Approximate values from a learned model for known or invented materials (not simulated directly)

ML-DFT-r2SCAN predicts that amorphous Si66Al28Ge6 oxide (remark: a learned potential made the glass) has a static dielectric constant of 4.70. ML-DFT-r2SCAN gives amorphous Ge55Ga31Cu7Sb7 oxide (remark: a learned potential made the glass) a static dielectric constant of 8.7. ML-DFT-r2SCAN predicts that amorphous Si67P18Al15 oxide (remark: a learned potential made the glass) has a static dielectric constant of 4.11. ML-DFT-r2SCAN gives glassy Pb0.7Te0.3Ox (remark: a learned potential made the glass) a static dielectric constant of 19.3. ML-DFT-r2SCAN predicts that glassy Sn0.69Si0.24Mg0.07Ox (remark: a learned potential made the glass) has a static dielectric constant of 11.6. ML-DFT-r2SCAN gives glassy scandium lanthanum aluminum oxide (La/(Sc+La+Al) = 0.11, Al/(Sc+La+Al) = 0.07) (remark: a learned potential made the glass) a static dielectric constant of 20.4. ML-DFT-r2SCAN gives glassy TePbOx (Te:Pb = 83:17) (remark: a learned potential made the glass) a static dielectric constant of 23.8. ML-DFT-r2SCAN gives glassy La0.39Zr0.32Ta0.19Hf0.1Ox (remark: a learned potential made the glass) a static dielectric constant of 23.0. ML-DFT-r2SCAN predicts that amorphous Zn86La9Co5 oxide (remark: a learned potential made the glass) has a static dielectric constant of 14.0. ML-DFT-r2SCAN predicts that glassy In0.56Ga0.22Sn0.15Ge0.07Ox (remark: a learned potential made the glass) has a static dielectric constant of 14.6. ML-DFT-r2SCAN gives glassy Hf-La-Ta-O-N (cation ratio Hf:La:Ta = 64:24:12, N/(N+O) = 0.43) (remark: a learned potential made the glass) a static dielectric constant of 24.5. ML-DFT-r2SCAN predicts that glassy ZrHfGeOx (Zr:Hf:Ge = 60:32:8) (remark: a learned potential made the glass) has a static dielectric constant of 21.0. ML-DFT-r2SCAN gives amorphous Hf45Ni23Ta17Ge15 oxide (remark: a learned potential made the glass) a static dielectric constant of 15.9. ML-DFT-r2SCAN gives glassy Ge–Sb–Te–Se (6 at.% Ge, 37 at.% Sb, 11 at.% Te and 46 at.% Se) (remark: a learned potential made the glass) a static dielectric constant of 28.4. ML-DFT-r2SCAN gives amorphous B40Si28P18Zr14 oxide (remark: a learned potential made the glass) a static dielectric constant of 5.20. ML-DFT-r2SCAN gives glassy Ga0.45Zn0.38W0.17Ox (remark: a learned potential made the glass) a static dielectric constant of 11.9. ML-DFT-r2SCAN predicts that amorphous Al60Si35Sn5 oxide (remark: a learned potential made the glass) has a static dielectric constant of 6.99. ML-DFT-r2SCAN gives amorphous Ta95In5 oxide (remark: a learned potential made the glass) a static dielectric constant of 19.1. ML-DFT-r2SCAN predicts that amorphous Al73Sr27 oxide (remark: a learned potential made the glass) has a static dielectric constant of 9.4. ML-DFT-r2SCAN gives glassy Hf0.53Si0.25Al0.22Ox (remark: a learned potential made the glass) a static dielectric constant of 12.0. ML-DFT-r2SCAN predicts that glassy zinc indium gallium oxide (Zn0.51In0.28Ga0.21O1.245) (remark: a learned potential made the glass) has a static dielectric constant of 13.6. ML-DFT-r2SCAN gives amorphous Ta50Hf22Si18Al10 oxide (remark: a learned potential made the glass) a static dielectric constant of 13.1. ML-DFT-r2SCAN predicts that amorphous Si53Al47 oxynitride with 5% N (remark: a learned potential made the glass) has a static dielectric constant of 5.83. ML-DFT-r2SCAN predicts that glassy Sn-Zr-O-N (cation ratio Sn:Zr = 94:6, N/(N+O) = 0.79) (remark: a learned potential made the glass) has a static dielectric constant of 21.4. ML-DFT-r2SCAN predicts that amorphous Ge88P12 oxynitride with 25% N (remark: a learned potential made the glass) has a static dielectric constant of 7.49. ML-DFT-r2SCAN predicts that amorphous Si66Ga19Co15 oxide (remark: a learned potential made the glass) has a static dielectric constant of 5.24. ML-DFT-r2SCAN gives glassy LaTeOx (La:Te = 91:9) (remark: a learned potential made the glass) a static dielectric constant of 25.3. ML-DFT-r2SCAN gives amorphous Si41Zn30Ge20S9 oxide (remark: a learned potential made the glass) a static dielectric constant of 6.33. ML-DFT-r2SCAN gives glassy Si0.57B0.25Ti0.18Ox (remark: a learned potential made the glass) a static dielectric constant of 4.91. ML-DFT-r2SCAN predicts that amorphous Si58Al29Fe13 oxide (remark: a learned potential made the glass) has a static dielectric constant of 5.41. ML-DFT-r2SCAN predicts that amorphous Ge44Si13Sn12S31 (remark: a learned potential made the glass) has a static dielectric constant of 21.7. ML-DFT-r2SCAN gives glassy TeAlSiOx (Te:Al:Si = 85:12:3) (remark: a learned potential made the glass) a static dielectric constant of 18.9.